# Learned estimates of DFT results for possibly hypothetical materials

Calculations on Ca₂Si₅N₈ [Pmn2₁, No. 31] with ML-DFT-r2SCAN yield a largest longitudinal g of 9 mV m/N.
With ML-DFT-r2SCAN, we obtain for Ba2ZnHfS5 [Cmc21] a largest longitudinal g of 44 mV m/N.
With ML-r2SCAN+rVV10 and r2SCAN, we obtain for Cu₂Ga₂Te₃S [C2, No. 5] a largest longitudinal g of 12 mV m/N.
With ML-DFT-r2SCAN, we obtain for Cs₂Ba₁₂Bi₂Cl₁₃F₁₉ [I4̄, No. 82] a largest longitudinal g of 40 mV m/N.
Calculations on Ca₆TlIn₂Bi₃S₁₅ [Pm, No. 6] with ML-r2SCAN+rVV10 and r2SCAN yield a largest longitudinal g of 83 mV m/N.
With ML-r2SCAN+rVV10 and r2SCAN, we obtain for Ag₂MgGeTe₄ [I4̄2m, No. 121] a largest longitudinal g of 24 mV m/N.
With ML-r2SCAN+rVV10 and r2SCAN, we obtain for Mg₄Zn₄TeS₇ [P4̄m2, No. 115] a largest longitudinal g of 55 mV m/N.
Calculations on Li2VO(PO4)2 [I4cm] with ML-r2SCAN+U and HSE06 yield a largest longitudinal g of 146 mV m/N.
With ML-r2SCAN+rVV10 and r2SCAN, we obtain for MgGa₈Ag₂Sn₄Te₁₇O₄ [Pc, No. 7] a largest longitudinal g of 56 mV m/N.
With ML-r2SCAN+rVV10 and r2SCAN, we obtain for Mg5Te2Se3 [I-42d] a largest longitudinal g of 83 mV m/N.
With ML-r2SCAN+U and HSE06, we obtain for Be₂Fe₂GeSiO₈ [Pma2, No. 28] a largest longitudinal g of 23 mV m/N.
With ML-DFT-r2SCAN, we obtain for PbTiO₄ [I4₁md, No. 109] a largest longitudinal g of 6 mV m/N.
With ML-r2SCAN+rVV10 and r2SCAN, we obtain for Zn₅In₂S₈ [I4̄m2, No. 119] a largest longitudinal g of 27 mV m/N.
With ML-r2SCAN+rVV10 and r2SCAN, we obtain for Na₂InGaTe₄ [I4̄, No. 82] a largest longitudinal g of 179 mV m/N.
Calculations on MgGaSbSe [R3m, No. 160] with ML-r2SCAN+rVV10 and r2SCAN yield a largest longitudinal g of 24 mV m/N.
Calculations on Hg6Bi2Te5S4 [P1] with ML-r2SCAN+rVV10 and r2SCAN yield a largest longitudinal g of 89 mV m/N.